The ML-estimated stiffness coefficient C33 exhibited by Te<sub>0.96</sub>S<sub>0.04</sub> is 58 gigapascals.